ML estimates for possibly hypothetical materials.

With ML-r2SCAN and r2SCAN+rVV10, we obtain for TaSe4 (space group #15) a static dielectric constant ε_0 of 10.8. With ML-HSEsol, we obtain for BeGa3As3Te (space group Pmn21) a static dielectric constant ε_0 of 11.5. With ML-DFT-r2SCAN, we obtain for Cs2NiH4 (space group Pc) a static dielectric constant ε_0 of 7.6. Calculations on V2As2Ru2O9 (space group #165) with ML-r2SCAN+U, with HSE06's ε∞ yield a static dielectric constant ε_0 of 13.1. Calculations on CsCuPaSe3 (space group #63) with ML-r2SCANh yield a static dielectric constant ε_0 of 11.2. With ML-r2SCAN+U, with HSE06's ε∞, we obtain for Al5Fe3GeO13 (space group #227) a static dielectric constant ε_0 of 12.5. With ML-DFT-r2SCAN, we obtain for Cu2BeZrTe2S2 (space group #42) a static dielectric constant ε_0 of 11.5. With ML-r2SCAN and HSE06, we obtain for Y2MgAg2SbPS8 (space group #14) a static dielectric constant ε_0 of 15.4. Calculations on HgIn2SnP4 (space group #121) with ML-r2SCAN and r2SCAN+rVV10 yield a static dielectric constant ε_0 of 15.7. Calculations on FrPoF6 (space group #166) with ML-DFT-r2SCAN yield a static dielectric constant ε_0 of 6.25. Calculations on AgRhO2 (space group #166) with ML-DFT-HSE06 yield a static dielectric constant ε_0 of 9.8. With ML-r2SCAN and HSE06, we obtain for HoCu2O4 (space group #15) a static dielectric constant ε_0 of 12.0. With ML-DFT-r2SCAN, we obtain for BiTiSbO6 (space group Pna21) a static dielectric constant ε_0 of 46.4. With ML-r2SCAN+U and HSE06, we obtain for MnH4P2O6 (space group #15) a static dielectric constant ε_0 of 5.20. Calculations on AlCrN2 (space group R-3m) with ML-r2SCAN and HSE06 yield a static dielectric constant ε_0 of 16.5. With ML-r2SCAN and r2SCAN+rVV10, we obtain for InGeSe3 (space group #162) a static dielectric constant ε_0 of 13.3. With ML-DFT-r2SCAN, we obtain for AgTi4(PO4)6 (space group #2) a static dielectric constant ε_0 of 16.7. Calculations on MgCdTi2O6 (space group #146) with ML-r2SCANh yield a static dielectric constant ε_0 of 19.6. With ML-HSEsol, we obtain for NiW2O6 (space group #136) a static dielectric constant ε_0 of 25.8. Calculations on ZnBe3O4 (space group #31) with ML-r2SCAN+D4 yield a static dielectric constant ε_0 of 7.6. With ML-DFT-r2SCAN, we obtain for Sr2ZrTiGe2O10 (space group #2) a static dielectric constant ε_0 of 19.9. With ML-r2SCAN and r2SCAN+rVV10, we obtain for InNbF10 (space group P-1) a static dielectric constant ε_0 of 5.99. Calculations on TeO3 (space group #12) with ML-r2SCAN+U and HSE06 yield a static dielectric constant ε_0 of 7.1. With ML-r2SCANh, we obtain for Al2Te3 (space group #9) a static dielectric constant ε_0 of 9.3.